Estimated by a model fitted to DFT

[ML-estimated r²SCAN+rVV10] R-3m Ti5Al2C3(0001) on P63/mmc Pm(0001): work of separation = 2.85 J m-2